ML-r²SCAN gives hexagonal GdCu₅ (P6/mmm, No. 191) a bulk modulus of 120 GPa. ML-r²SCAN predicts that orthorhombic YAlN₂ (Cmcm, No. 63) has an estimated band gap of 1.67 eV. ML-r²SCAN gives tetragonal MgMnPt₆ (P4/mmm, No. 123) a shear modulus of 87 GPa. ML-r²SCAN gives melt-quenched amorphous Si–Sr–Al–O–N (25.8 at.% Si, 8.5 at.% Sr, 8 at.% Al, 28.8 at.% O and 28.8 at.% N) (remark: a learned potential made the glass) a static dielectric constant of 9.1. ML-r²SCAN gives a-Al₂O₃ covered by largely disordered CdPt, interfacial oxygen 7 nm⁻² (remark: a learned potential made the glass; this method failed a lab check) an effective work function of 5.86 eV. ML-r²SCAN predicts that Ca2ZnWO6 (Fm-3m) has a formation energy of -2.63 eV/atom. ML-r²SCAN predicts that trigonal Zr₄Nb₄C₃N₅ (P3m1, No. 156) has a bulk modulus of 281 GPa. ML-r2SCAN+rVV10 predicts that amorphous Ca31Te47Sb18Ga4 (remark: a learned potential made the glass) has a formation energy of -0.74 eV/atom.